At the ML-HSE06 on a learned potential's paths level, Al migration by the interstitial mechanism in Na3AlP2 [Cm] (charge: 3, path: the easiest) shows a migration barrier of 0.62 eV.

At the ML-HSE06 on a learned potential's paths level, vacancy-mediated O self-diffusion in FeO2 [#164] (ion charge: -2, path: the easiest) shows a migration barrier of 1.15 eV.